ML estimates for real and hypothetical materials (not simulated directly)

Task: estimate the ML-r2SCAN+U result for triclinic Ca1 Ni1 O7 P2 (No. 2).
Answer: highest longitudinal phonon frequency at gamma 1242 cm-1

Q: What does ML-r2SCAN+rVV10 give for Sr2GaAuSe3S (P4cc)?
A: The highest longitudinal phonon frequency at gamma is 352 cm-1.

Task: estimate the ML-r2SCAN meta-GGA result for trigonal Ge6 Mg3 N4 O9 (No. 143).
Answer: highest longitudinal phonon frequency at gamma 949 cm-1

Task: estimate the ML-r2SCAN meta-GGA result for triclinic Cu4 Na5 O8 Sm1 (No. 2).
Answer: highest longitudinal phonon frequency at gamma 637 cm-1

Task: estimate the ML-r2SCAN meta-GGA result for orthorhombic Be1 Cs2 Ge2 O6 (No. 20).
Answer: highest longitudinal phonon frequency at gamma 955 cm-1

Task: estimate the ML-r2SCAN meta-GGA result for LiIn2Al3S8 (P21).
Answer: highest longitudinal phonon frequency at gamma 521 cm-1

Q: What does ML-r2SCAN meta-GGA give for rhombohedral Cl1 F6 Rh1 (No. 148)?
A: The highest longitudinal phonon frequency at gamma is 679 cm-1.

Q: What does ML-r2SCAN meta-GGA give for orthorhombic Li1 Mn1 O4 (No. 63)?
A: The highest longitudinal phonon frequency at gamma is 1062 cm-1.

Task: estimate the ML-r2SCAN meta-GGA result for Tl2NiF4 (R-3).
Answer: highest longitudinal phonon frequency at gamma 482 cm-1

Task: estimate the ML-r2SCAN meta-GGA result for Ca5Al12Co8Se21O14 (P2/c).
Answer: highest longitudinal phonon frequency at gamma 823 cm-1

Q: What does ML-r2SCAN meta-GGA give for triclinic Ag1 Al1 O8 Si3 (No. 2)?
A: The highest longitudinal phonon frequency at gamma is 1233 cm-1.

Task: estimate the ML-r2SCAN+rVV10 result for triclinic Cu3 Li1 Rb3 Sm6 Ta1 Te14 (No. 1).
Answer: highest longitudinal phonon frequency at gamma 262 cm-1

Task: estimate the ML-r2SCAN meta-GGA result for MgTa2Zn2MoO11 (R3).
Answer: highest longitudinal phonon frequency at gamma 900 cm-1

Q: What does ML-r2SCAN meta-GGA give for trigonal Hf1 P2 Zn1 (No. 156)?
A: The highest longitudinal phonon frequency at gamma is 377 cm-1.

Task: estimate the ML-r2SCAN+U result for CrAsO5 (C2/c).
Answer: highest longitudinal phonon frequency at gamma 962 cm-1

Task: estimate the ML-r2SCAN+rVV10 result for monoclinic Ge3 Se4 Sn1 (No. 6).
Answer: highest longitudinal phonon frequency at gamma 233 cm-1

Q: What does ML-r2SCAN meta-GGA give for monoclinic Bi2 O9 Sr3 Te1 (No. 14)?
A: The highest longitudinal phonon frequency at gamma is 696 cm-1.

Task: estimate the ML-r2SCAN+U result for monoclinic Al2 Cr1 O5 (No. 15).
Answer: highest longitudinal phonon frequency at gamma 857 cm-1

Task: estimate the ML-r2SCAN meta-GGA result for monoclinic Ca2 O4 Sn1 (No. 5).
Answer: highest longitudinal phonon frequency at gamma 667 cm-1

Q: What does ML-r2SCAN+rVV10 give for RbErZnSe3 (Cmcm)?
A: The highest longitudinal phonon frequency at gamma is 245 cm-1.

Q: What does ML-r2SCAN meta-GGA give for rhombohedral As1 Cu1 Gd1 O4 (No. 148)?
A: The highest longitudinal phonon frequency at gamma is 774 cm-1.

Q: What does ML-r2SCAN meta-GGA give for orthorhombic Ac1 N2 O1 Ta1 (No. 26)?
A: The highest longitudinal phonon frequency at gamma is 901 cm-1.

Task: estimate the ML-r2SCAN meta-GGA result for Cu2TiO4 (C2/m).
Answer: highest longitudinal phonon frequency at gamma 745 cm-1

Task: estimate the ML-r2SCAN meta-GGA result for rhombohedral Ni1 O2 Sc1 (No. 166).
Answer: highest longitudinal phonon frequency at gamma 692 cm-1

Task: estimate the ML-r2SCAN+rVV10 result for monoclinic Bi1 O1 Rb3 S2 (No. 12).
Answer: highest longitudinal phonon frequency at gamma 568 cm-1

Q: What does ML-r2SCAN+rVV10 give for rhombohedral K3 Li3 Sb2 (No. 166)?
A: The highest longitudinal phonon frequency at gamma is 390 cm-1.

Task: estimate the ML-r2SCAN meta-GGA result for cubic F2 Ni1 (No. 225).
Answer: highest longitudinal phonon frequency at gamma 498 cm-1

Q: What does ML-r2SCAN+U give for trigonal Ag1 Co1 F6 Fe1 (No. 163)?
A: The highest longitudinal phonon frequency at gamma is 519 cm-1.

Task: estimate the ML-r2SCAN meta-GGA result for tetragonal Ba3 Fe2 O6 (No. 139).
Answer: highest longitudinal phonon frequency at gamma 609 cm-1

Q: What does ML-r2SCAN meta-GGA give for Ba12YSc7Te4O36 (P-3c1)?
A: The highest longitudinal phonon frequency at gamma is 784 cm-1.

Task: estimate the ML-r2SCAN+rVV10 result for monoclinic Cd2 Se3 Zn1 (No. 9).
Answer: highest longitudinal phonon frequency at gamma 227 cm-1

Task: estimate the ML-r2SCAN meta-GGA result for orthorhombic Ba1 Co1 H5 (No. 33).
Answer: highest longitudinal phonon frequency at gamma 1922 cm-1